compound, functional, remark, work of separation [J/m²]
MoP(0001)/PtTe2(0001) interface, ML-r2SCAN+rVV10, this method failed a lab check, 2.42